crystal & method & remark & Young's modulus E [GPa] \\
\hline
a-(B$_2$O$_3$)$_{0.694}$(Y$_2$O$_3$)$_{0.157}$(TiO$_2$)$_{0.148}$ & ML-r2SCAN+rVV10 & a learned potential made the glass & 63 \\
amorphous Sb77Hf23 oxide & ML-r2SCAN+rVV10 & a learned potential made the glass & 89 \\
amorphous Fe$_{67}$Zr$_{14}$Si$_{19}$ alloy (at.%) & ML-DFT (r2SCAN) & a learned potential made the glass; the modulus is about 15% above a fully relaxed glass's & 141 \\
a-Si$_{0.69}$Ti$_{0.31}$O$_{0.898}$N$_{0.735}$ & ML-r2SCAN+rVV10 & a learned potential made the glass & 140 \\
a-K$_{13}$Si$_{18}$As$_{26}$Se$_{43}$ (at.%) & ML-r2SCAN+rVV10 & a learned potential made the glass & 16.7 \\
amorphous zirconium strontium aluminum lanthanum oxynitride (Sr/(Zr+Sr+Al+La) = 0.33, Al/(Zr+Sr+Al+La) = 0.17, La/(Zr+Sr+Al+La) = 0.05, N/(N+O) = 0.43) & ML-r2SCAN+rVV10 & a learned potential made the glass & 93 \\
amorphous Fe$_{56}$Co$_{19}$B$_{25}$ alloy (at.%) & ML-DFT (r2SCAN) & a learned potential made the glass; the modulus is about 15% above a fully relaxed glass's & 190 \\
amorphous Sn45W32Al15Zn8 oxide & ML-r2SCAN+rVV10 & a learned potential made the glass & 85 \\
a-(SiO$_2$)$_{0.773}$(La$_2$O$_3$)$_{0.184}$(Al$_2$O$_3$)$_{0.043}$ & ML-r2SCAN+rVV10 & a learned potential made the glass & 72 \\
amorphous Nb46La23Co21Ti10 oxide & ML-r2SCAN+rVV10 & a learned potential made the glass & 83 \\
a-Te$_{34}$S$_{66}$ (at.%) & ML-r2SCAN+rVV10 & a learned potential made the glass & 14.3 \\
a-(MgO)$_{0.772}$(La$_2$O$_3$)$_{0.058}$(TiO$_2$)$_{0.085}$(CaO)$_{0.085}$ & ML-r2SCAN+rVV10 & a learned potential made the glass & 109 \\